Formula	Theory	n-SBH [eV]
Mg2SiO4 (100) with a Sb (0001) overlayer	ML-r²SCAN+rVV10 with HSE06 band edges	4.32
CuPd(110) on CdF2(111) (fluorite structure)	ML-r²SCAN+rVV10 with HSE06 band edges	0.77